# room-temperature ML-estimated fundamental band gap for Ag2.03Zn1.04Ti0.66Si0.279Ge0.031Se4
value = '1.56 eV'
Bi2TePd has an ML-estimated Debye temperature of 177 kelvins at room temperature.
Product: NdTiPbO
ML-estimated bulk modulus: 90 GPa
The room-temperature ML-estimated bulk modulus of O8Pt3Sr2 comes to 117 GPa.
The ML-estimated shear modulus of AlMoC lies near 124 GPa.
The room-temperature ML-estimated bulk modulus of MgHgTe2 is 35.6 GPa.
material=W3H9I3Cl4O4, property=ML-estimated atomic volume, value=18.10 Å³
Correction: the ML-estimated static dielectric constant of K0.75Na0.25VO3 is 7.4.
Quick answer: Si0.83Pb0.17 has a room-temperature ML-estimated thermal expansion coefficient of 3.7 ×10⁻⁶ K⁻¹.
In NdZrAgS4 the ML-estimated band gap is 1.6 electron-volts at room temperature.
We note that K2Ta2As2S11 has an ML-estimated Poisson's ratio of 0.40.
Using H7C19NCl10? Its ML-estimated volume per atom is 14.9 Å³ per atom.